# Predictions of a model fitted to DFT for possibly hypothetical materials (not simulated directly)

ML-DFT-r2SCAN run on Ca2Mg4O8Si [P-31c, trigonal] (remark: without LO-TO splitting) finished: top zone-centre optical mode = 787 cm^-1
ML-DFT-r2SCAN run on NaLi3CrFe3O8 [P-62m] (remark: without LO-TO splitting) finished: top zone-centre optical mode = 663 cm^-1
ML-DFT-r2SCAN run on Mg2O4Si [I-42m, tetragonal] (remark: without LO-TO splitting) finished: top zone-centre optical mode = 927 cm^-1
ML-r²SCANh run on LuNbO3 [P-1] (remark: without LO-TO splitting) finished: top zone-centre optical mode = 697 cm^-1
ML-DFT-r2SCAN run on GaTi5Zn2 [I4/mmm, tetragonal] (remark: without LO-TO splitting) finished: top zone-centre optical mode = 306 cm^-1
ML-r²SCANh run on AgO2Tb [P2_12_12_1, orthorhombic] (remark: without LO-TO splitting) finished: top zone-centre optical mode = 612 cm^-1
ML-DFT-r2SCAN run on BaNi2Si4 [Immm, orthorhombic] (remark: without LO-TO splitting) finished: top zone-centre optical mode = 400 cm^-1
ML-DFT-r2SCAN run on In3MoO12Sr3W [C2/m, monoclinic] (remark: without LO-TO splitting) finished: top zone-centre optical mode = 779 cm^-1